## YNi3 contact to AlN(000-1)
ML-r2SCAN with HSE06 band edges results
remark: this method failed a lab check
electron barrier: 2.53 eV

## ScCo contact to H-terminated diamond(111)
ML-r2SCAN with HSE06 band edges results
remark: this method failed a lab check
electron barrier: 4.16 eV

## Nb5Si3 on SiGe(110)
ML-r2SCAN with HSE06 band edges results
remark: this method failed a lab check
electron barrier: 0.58 eV

## CoGa3 contact to Si(111), with segregated Sb
ML-r2SCAN with HSE06 band edges results
remark: this method failed a lab check
electron barrier: 0.39 eV

## PtSn4 on ZnTe(001)
ML-r2SCAN with HSE06 band edges results
remark: this method failed a lab check
electron barrier: 1.17 eV

## PdSn3 contact to CdZnTe2(001)
ML-r2SCAN with HSE06 band edges results
remark: this method failed a lab check
electron barrier: 0.65 eV

## V3Rh contact to 4H-SiC(000-1)
ML-r2SCAN with HSE06 band edges results
remark: this method failed a lab check
electron barrier: 1.40 eV

## YCu2 contact to 3C-SiC(001)
ML-r2SCAN with HSE06 band edges results
remark: this method failed a lab check
electron barrier: 0.48 eV